These calculated values have been blurred a little, so none is exact

Compound, Symmetry, System, Theory, Remark, Result
4H-SiC, P63mc, Mg on Si's site next to Ti on Si's site, approximate HSE, -, charge-state transition level (0/+) referenced to the VBM 0.18 eV
monoclinic HfO2, "P21/c, no. 14", Y–Ba defect pair (YHf–BaHf), approximate HSE, Ba_Hf–Y_Hf(0) has rearranged away from the named sites; the host may rearrange around Ba_Hf–Y_Hf(0); Ba_Hf–Y_Hf(-1) has rearranged away from the named sites; the host may rearrange around Ba_Hf–Y_Hf(-1), acceptor ionization energy (-/0) 0.27 eV
α-Al2O3, R-3c, Ge on Al's site next to Si on Al's site, approximate HSE, -, charge-state transition level (0/2+) referenced to the VBM 5.52 eV
HfZrO4, Pc, "Ga on Hf's site next to Sr on Hf's site, an ordered alloy", approximate HSE, the host may rearrange around Ga_Hf–Sr_Hf(-1), charge-state transition level (3-/-) referenced to the VBM 1.65 eV
InGaZnO4, "P2/m, no. 10", "vacancy–N defect pair (VIn–NO), an ordered alloy", approximate HSE, N_O–v_In(+4) may not be converged; N_O–v_In(+2) may not be converged, charge-state transition level (2+/4+) referenced to the VBM 0.53 eV
Si, -, Sb–C defect pair (SbSi–CSi), approximate HSE, -, charge-state transition level (0/+) referenced to the VBM 1.52 eV
monoclinic ZrO2, P21/c, Sc on Zr's site, approximate HSE, the host may rearrange around Sc_Zr(+1), charge-state transition level (0/+) referenced to the VBM -0.07 eV
C-type Sc2O3, -, vacancy–Si defect pair (VO–SiSc), approximate HSE, -, charge-state transition level (2+/3+) referenced to the VBM 4.43 eV
GaN, -, Mn–Ca defect pair (MnGa–CaGa), approximate HSE, -, charge-state transition level (0/+) referenced to the VBM 0.89 eV